Estimates, from a fitted model

# ML-estimated band gap [eV]; ML-estimated elastic modulus [GPa]; ML-estimated high-frequency dielectric constant
InCd3YSrO7 is 3.0, 121, 4.11
In2BaSiSe6 is 2.4, 45.1, 6.2
RbB3P2S10 is 3.5, 27.1, 4.32
C2O4F4S3 is 4.5, 11.8, 2.57
LiCaBi [F-43m] is 0.57, 60, 11.1
Sm0.3Sc0.7SCl is 2.7, 51, 4.75
Sr0.41Cd0.59Cu2SnS4 [I-4] is 1.4, 64, 7.1
Eu2B5Se9Cl is 2.2, 49.4, 5.5
Y3Nb2Te6Tl3O23 is 3.2, 80, 4.81
Mg2GeF8 is 9.4, 105, 1.87
Li0.26Na0.74InSe2 is 2.5, 48.6, 6.3
Ni0.2Mn0.8Ga2Se4 is 2.2, 55, 6.7
CuGeRhS1.6O2.4 is 1.2, 118, 8.5
MgSbS is 1.3, 63, 8.5
Na0.75Li2.25PO4 is 7.5, 89, 2.38
KAlH4C4O10 is 4.7, 44.0, 2.38
Cd0.65Zn0.35O is 2.7, 101, 4.66
Ba2STe0.41Se0.59 is 3.2, 57, 4.81
Sr0.001Pb0.98Se1.019 is 0.24, 67, 22.6
InMnTb3S7 is 1.9, 84, 6.7
CuYSrS3 is 2.6, 83, 5.7
Sr4Ge3S10 is 3.0, 52, 4.76
Co0.25Mn0.75Ga2S4 is 3.0, 65, 5.5
SrPO2N is 5.8, 111, 3.18
Cu2Zn0.34Cd0.66SnS4 is 1.4, 69, 7.4
KAlP0.8Sb3.2O12 is 3.9, 122, 3.00
CaS0.7O0.3 is 4.5, 109, 4.28
Pb0.9978Mn0.0022S is 0.41, 75, 17.7
GaSb0.62As0.38 is 0.71, 93, 13.5
Cu1.85Zn0.95Mn0.15SnS4.1 is 1.5, 74, 7.4
Zn3TaLuBaO8 is 3.8, 148, 3.89
cubic MgIn1.11Al0.89O4 [Fd-3m] is 4.6, 208, 3.22